# Predictions of a model fitted to DFT for known or invented materials (not calculations)

aluminum tantalum yttrium boron oxide glass (Ta/(Al+Ta+Y+B) = 0.29, Y/(Al+Ta+Y+B) = 0.19, B/(Al+Ta+Y+B) = 0.1) was studied in ML-r2SCAN with HSE06's shift (remark: a learned potential made the glass; this method failed a lab check), where its estimated Tauc gap energy E_T equals 5.07 eV. Within ML-r2SCAN with HSE06's shift, amorphous Ga81Ti10Ta9 oxide (remark: a learned potential made the glass; this method failed a lab check) is found to have an estimated Tauc gap energy E_T of 4.18 eV. Within ML-r2SCAN with HSE06's shift, amorphous Te17Se83 (remark: a learned potential made the glass; this method failed a lab check) is found to have an estimated Tauc gap energy E_T of 1.13 eV. amorphous Te63La37 oxide was studied in ML-r2SCAN with HSE06's shift (remark: a learned potential made the glass; this method failed a lab check), where its estimated Tauc gap energy E_T equals 3.80 eV. SiAlZrON glass (26.9 at.% Si, 7.2 at.% Al, 1.8 at.% Zr, 56.5 at.% O and 7.7 at.% N) was studied in ML-r2SCAN with HSE06's shift (remark: a learned potential made the glass; this method failed a lab check), where its estimated Tauc gap energy E_T equals 5.26 eV. Te-S-Ge-Ga glass (25 at.% S, 21 at.% Ge and 18 at.% Ga, balance Te) was studied in ML-r2SCAN with HSE06's shift (remark: a learned potential made the glass; this method failed a lab check), where its estimated Tauc gap energy E_T equals 0.82 eV. Within ML-r2SCAN with HSE06's shift, amorphous Sb51Ga19Zn19Si11 oxide (remark: a learned potential made the glass; this method failed a lab check) is found to have an estimated Tauc gap energy E_T of 2.97 eV. amorphous Mg49Sb21In13Se17 was studied in ML-r2SCAN with HSE06's shift (remark: a learned potential made the glass; this method failed a lab check), where its estimated Tauc gap energy E_T equals 1.36 eV. Within ML-r2SCAN with HSE06's shift, As-S-La-Ga glass (30 at.% S, 21 at.% La and 12 at.% Ga, balance As) (remark: a learned potential made the glass; this method failed a lab check) is found to have an estimated Tauc gap energy E_T of 1.69 eV. Within ML-r2SCAN with HSE06's shift, boron indium aluminum titanium oxide glass (In/(B+In+Al+Ti) = 0.34, Al/(B+In+Al+Ti) = 0.24, Ti/(B+In+Al+Ti) = 0.06) (remark: a learned potential made the glass; this method failed a lab check) is found to have an estimated Tauc gap energy E_T of 4.03 eV. Within ML-r2SCAN with HSE06's shift, AlCaON glass (27 at.% Al, 18.7 at.% Ca, 44.5 at.% O and 9.8 at.% N) (remark: a learned potential made the glass; this method failed a lab check) is found to have an estimated Tauc gap energy E_T of 4.42 eV. Within ML-r2SCAN with HSE06's shift, amorphous Pb79Ti21 oxide (remark: a learned potential made the glass; this method failed a lab check) is found to have an estimated Tauc gap energy E_T of 2.93 eV.